Task: estimate the ML-r²SCAN result for Na2Sc3Te6 [C2/m].
Answer: estimated energy gap 0.00 eV

Q: What does ML-r2SCAN+rVV10 give for ordered BaLiAs0.5P0.5 [P-6m2]?
A: The conduction-band effective mass is 0.52 m₀.

Task: estimate the ML model of the bands' velocities (r2SCAN, with PBEsol's spin-orbit correction) result for BaTa7O9 [P4/mmm].
Answer: Drude plasma frequency calculated with r2SCAN 3.03 eV

Q: What does ML-r2SCAN with HSE06 band edges give for interstitial Zn in KCo5S8 [C2/m] (in the growth that favours it most) (remark: further charges may be stable)?
A: The defect formation energy E^f for a mid-gap Fermi level is 2.02 eV.

Task: estimate the ML-r²SCAN result for Na2Pd2Si4O11 [R-3m] (300 K).
Answer: lattice thermal conductivity κ_pure of isotopically pure material 4.5 W/m·K

Q: What does ML-r²SCAN give for La2AuIr7 [P4mm]?
A: The K_0 is 202 GPa.

Q: What does ML-r2SCAN+rVV10 give for the V2Te3 homobilayer (remark: this method failed a lab check)?
A: The work of separation W_sep is 0.343 J/m².

Task: estimate the ML-r2SCAN with HSE06 band edges result for substitutional La on the Ba site in Ba2MgWO6 [P21/c] (growth conditions most conducive to defect formation) (remark: further charges may be stable).
Answer: defect formation energy E^f for a mid-gap Fermi level -1.26 eV

Task: estimate the ML-r2SCAN+rVV10 with HSE06 band edges result for Al(111) on BaWO4(001) (scheelite structure).
Answer: electron injection barrier 1.36 eV

Task: estimate the ML-r²SCAN result for Sr2SnGe2 [Cmmm].
Answer: intrinsic resistivity at 300 K 40.2 μΩ-cm

Task: estimate the ML-r2SCAN+rVV10 with HSE06 band edges result for the indium monoselenide (0001) (P63/mmc)/disilicon dinitride oxide (110) interface.
Answer: hole barrier from InSe into Si2N2O 1.10 eV

Q: What does ML-r2SCAN+rVV10 give for AgInGeSe4 [I-4]?
A: The estimated energy gap is 1.38 eV.

Task: estimate the ML-r2SCAN+rVV10 with HSE06 band edges result for the HgCdO2(11-1)/gallium phosphide (111)B interface, lattice match 2.
Answer: hole barrier from HgCdO2 into GaP -1.31 eV

Task: estimate the ML-r2SCAN+rVV10 result for melt-quenched amorphous Zr0.42Si0.26Al0.18Hf0.14O1.91 (remark: a learned potential made the glass).
Answer: ρ 4.85 g/cm³

Q: What does ML-PBEsol give for Ba5P5Br3 [C2/m]?
A: The ΔH_f is -1.48 eV/atom.

Q: What does ML-r²SCAN give for a Pt3Tc gate on amorphous hafnium oxide (remark: a learned potential made the glass; this method failed a lab check)?
A: The WF_eff is 4.83 eV.

Q: What does ML-r2SCAN+rVV10 give for ScAsO3 [R-3m]?
A: The effective mass of holes is 2.76 m₀.

Task: estimate the ML-HSE06 with spin–orbit coupling result for an In0.75Al0.25As0.3125P0.125Sb0.5625/cadmium telluride heterostructure on CdTe(001) (remark: this method failed a lab check).
Answer: hole barrier from In0.75Al0.25As0.3125P0.125Sb0.5625 into CdTe 0.50 eV

Q: What does ML-r²SCAN give for Rb2LaPuO6 [Fm-3m]?
A: The ΔH_f is -2.70 eV/atom.

Q: What does ML-r2SCAN+rVV10 with HSE06 band edges give for substitutional Si on the Sn site in SnS [Pnma] (remark: further charges may be stable)?
A: The (1+/0) defect level above the top of the valence band is 0.26 eV.

Q: What does ML-r²SCAN give for ordered AuSn0.5Si0.5 [P21/c]?
A: The K_0 is 85 GPa.

Q: What does ML-r²SCAN give for (In,Mo)O_x-inserted amorphous SiO2/HfO2 (inserted cations: 50% In, 50% Mo) (remark: a learned potential made the glass; this method failed a lab check; the HfO2 is largely crystalline)?
A: The threshold-voltage change (ΔV_TH) is -0.205 V.

Q: What does ML-r2SCAN+rVV10 give for Fm-3m NbC(100) on Fd-3m LuRh2(111) (remark: this method failed a lab check)?
A: The W_sep is 3.14 J/m².

Q: What does ML-r²SCAN give for a (001) slab of Mg6Hf9P16 [I-42m]?
A: The E_surf is 0.80 J/m².